Values estimated by a neural network for real and hypothetical materials (not simulated directly).

tetragonal Ni2HfO4 (space group P4_122), neutral vacant O site (Va_O), O-rich; ML-r²SCAN; defect formation energy 4.85 eV
monoclinic Cd2TiS4 (space group P2_1/m), vacant S site (Va_S); ML-r2SCAN+rVV10 with HSE06 band edges (remark: further charges may be stable); (1+/0) level relative to the valence band maximum 1.63 eV
crystalline Ta3Ti deposited on a-SiO2; ML-r²SCAN (remark: a learned potential made the glass); unrelaxed work of separation 2.84 J/m^2
monoclinic BaPt2In3 (space group C2/m), (001) surface; ML-r²SCAN; work function 2.70 eV
orthorhombic Cs4TiTl2GeO7 (space group Pna2_1); ML-r²SCAN; modulus of rigidity 10.5 GPa
glassy (Bi2O3)0.91(Al2O3)0.09; ML-r2SCAN+rVV10 (remark: a learned potential made the glass); Young's modulus of elasticity 43.2 GPa
glassy (SiO2)0.688(Ta2O5)0.131(Y2O3)0.119(TiO2)0.062; an ML model of a learned potential; density 3.94 g/cc
orthorhombic YZrO4 (space group Pmma); ML-r²SCAN; ΔEf -3.35 eV/atom
amorphous Al67Si33 oxynitride with 35% N; ML-r2SCAN with HSE06's shift (remark: a learned potential made the glass; this method failed a lab check); estimated band gap energy by the Tauc method 5.04 eV
monoclinic CsCa4InMo2O12 (space group P2_1/c); ML-r2SCAN+U and HSE06; static relative permittivity 22.1
monoclinic NaRhGeO4 (space group P2_1/m); ML-r²SCAN; electron effective mass m* 1.41 mₑ
orthorhombic WRh2 (space group Immm), (110) surface; ML-r²SCAN; specific surface energy 2.61 J/m^2